Estimates from a network trained on simulations for known or invented materials (not first-principles results):

[ML-PBEsol+SOC] Th2Hf (I4/mcm): bulk resistivity at room temperature = 49 μΩ cm
[ML-PBEsol] Ba3Zr2Sc2N5 (R-3m, rhombohedral): bulk resistivity at room temperature = 38 μΩ cm